Compound	Space group	System	Method	Remark	Result
K2Ru3As3	#187	-	ML-r2SCAN+rVV10	-	formation energy -0.34 eV per atom
cubic Mo(110) covered by tetragonal Hf2Si(101)	-	-	ML-r2SCAN+rVV10	this method failed a lab check	work of separation 4.26 J/m²
amorphous Te37Sc26Ta20Fe17 oxide	-	-	ML-r2SCAN+rVV10	a learned potential made the glass	formation energy -2.37 eV/atom
Ba2MgGa2P4	#12	(1 1 0) face	ML-r2SCAN	-	surface energy 0.58 J/m²